crystal & space group & case & method & remark & result \\
\hline
IrFe2Pt8 & P-62m & - & ML-r2SCAN & - & resistivity times mean free path 14.3 ×10⁻¹⁶ Ω m² \\
Zr2AlVNi3Ir & P4/mmm & - & ML-r2SCAN & - & resistivity times mean free path 17.4 ×10⁻¹⁶ Ω m² \\
LaY3Ag4 & P4/mmm & - & ML-r2SCAN & - & interband ε2 (3 eV) 6.88 \\
InGa3Se6 & R3m & - & ML-HSE06+D3 & - & magnetic moment 0.000 μB/atom \\
ScCoO3 perovskite & - & for T = 300 K & ML-r2SCAN+U & - & lattice thermal conductivity in 100 nm grains 7.7 W/(m K) \\
YIn4Sn & I41/amd & - & ML-r2SCAN & - & reflectance (633 nm) 75.4 % \\
HoMg2Ni2GePtAu & P-3m1 & - & ML-r2SCAN & - & states at the Fermi level 0.450 per eV per atom \\
Ca2SnGeP4 & I-4 & Sb on Ge's site & ML-HSE06 & further charges may be stable & transition level below conduction band (+1/0) 0.72 eV \\
SrIn2S4 & Fddd & N substituting for S, at the allowed chemical potentials that minimize its formation energy & ML-r2SCAN+rVV10 with HSE06 band edges & further charges may be stable & formation energy with Fermi level at valence band top (charge -1) 4.45 eV \\
AlTaZn4 & F-43m & - & ML-r2SCAN & - & colour CIELAB (L*) 77.3 \\
Zr4Al8Bi3Pb12 & P2/m & - & ML-r2SCAN & - & elastic constant (C11) 95 GPa \\
Li24Mn3SrBr32 & I4/mmm & - & ML-r2SCAN+U & - & volume 22.4 Å³/atom \\
RaCaZnP2 & Cmc21 & - & ML-r2SCAN+rVV10 & - & minimum lattice thermal conductivity 0.612 W/(m K) \\
RuAl(110) on C-ended Ti3AlC(001) (antiperovskite structure) & - & - & ML-r2SCAN+rVV10 & this method failed a lab check & work of adhesion (at most twice the metal's surface energy) 3.89 J/m² \\
Sr2ZnAsP & Cmc21 & - & ML-r2SCAN & - & largest longitudinal g 145 mV m/N \\
V3PtRu4 & I4/mmm & - & ML-r2SCAN & - & states at the Fermi level 0.73 per eV per atom \\
ordered Hf0.5Zr0.5Si12 & I4/mmm & - & ML-r2SCAN & - & reflectance (dip in reflectance) 45.1 % \\
I41/amd WB(112) on F-43m InAs(110) & - & - & ML-r2SCAN+rVV10 & - & interface dipole 0.47 eV \\
MgFeRh2W2 & R3m & - & ML-r2SCAN & - & mean interband ε2 from 800 to 2500 nm 45.7 \\
BaNaCoWO6 & R3m & - & ML-r2SCAN+U & - & distance to the next valence band of its spin 0.008 eV \\
CsSeO2F & P21/m & - & ML-r2SCAN shifted to the HSE06 gap & - & onset of direct absorption at 1 per μm 4.98 eV \\
RbNa4Cu3F12 & Im-3 & - & ML-r2SCAN & - & spin polarisation at Fermi level 99 % \\
CrCo2V & P4/mmm & - & ML-r2SCAN & - & plasmonic quality −ε1/ε2 at 633 nm 0.00 \\
VGeB & Pna21 & - & ML-r2SCAN & - & states at Fermi level 0.283 per eV per atom \\
GdHTe & Pnma & - & ML-r2SCAN & - & cohesive energy 4.16 eV/atom \\
Zn (0001) on a monoclinic tungsten trioxide-structured WO3 (001) substrate & - & - & ML-r2SCAN+rVV10 & this method failed a lab check & work of adhesion (at most twice the metal's surface energy) 0.58 J/m² \\
SnSbTe2I & P321 & - & ML-r2SCAN+rVV10 & - & electron mass (in the ab plane) 0.220 m_e \\
Zr4TiNi4P4 & I4/m & - & ML-r2SCAN & - & mean interband ε2 from 800 to 2500 nm 30.7 \\
Rh3RuPd2 & P21/m & - & ML-r2SCAN & - & largest atomic moment 0.48 μB \\
ZnGeSe2 & P3m1 & - & ML-r2SCAN+rVV10 and r2SCAN & - & electron polaron binding 15 meV \\
PbPoPtO6 & P-31c & - & ML-r2SCAN shifted to the HSE06 gap & - & direct absorption at 589 nm 6.0 per μm \\
Mg2Pt3O8 & R-3m & - & ML-r2SCAN & - & strongest infrared line 521 cm-1 \\